Surrogate-model predictions (not calculations).

Calculations on the 4H-SiC(000-1)/Mg5Ga2 interface with ML-r2SCAN yield an interface energy of 1.30 J/m². With ML-r2SCAN+rVV10, we obtain for monoclinic Cd2GaTe3I (space group P21, #4) (temperature: 300) a mean lattice thermal conductivity with one isotope of each element at 300 K by the Boltzmann equation in r2SCAN of 1.15 W/(m K). Calculations on monoclinic neodymium cadmium telluride Nd5CdTe4 (space group P2/m, #10) with ML-r2SCAN+rVV10 yield a plasma frequency of 2.83 eV. With ML-HSE06, we obtain for CaBPO5 (space group P3121) an electronic permittivity of 2.68. With ML-RPBE, we obtain for a (001)-oriented orthorhombic SiSeS surface (space group I212121, #24) an adsorption energy of H by RPBE of 0.73 eV. With ML-HSE06, we obtain for orthorhombic Mg3AsN (space group Pnma, #62) an electronic permittivity of 7.95. Calculations on Fr3Ba6AlO6F24 (space group Fm-3m) (at 300 K) with ML-r2SCAN yield an isotopically pure lattice thermal conductivity of 0.80 W/(m K). With ML-r2SCAN, we obtain for a-SiC0.087 (mass density 2.475 g cm⁻³) (remark: a learned potential made the glass) a static dielectric constant of 18.2. Calculations on a-GaGeTeSe (atomic ratio Ga:Ge:Te:Se = 4:27:60:9) with ML-HSE06 (remark: a learned potential made the glass) yield a predicted gap without tail states of 1.32 eV. With an ML model of the study of a defect (r2SCAN+rVV10, against HSE06's band edges), we obtain for fluorine substituting for sulfur in cubic SnS2 (tin disulfide) (space group Fd-3m, #227) (remark: further charges may be stable) a defect's formation energy in mid-gap, under the growth that favours it of -0.02 eV. With ML-r2SCAN+rVV10, we obtain for Sr2CuSb2 (space group C2/m) a plasma frequency of 0.58 eV. With ML-r2SCAN, we obtain for rhombohedral praseodymium copper oxide PrCuO2 (space group R-3m, #166) a static dielectric constant of 11.4.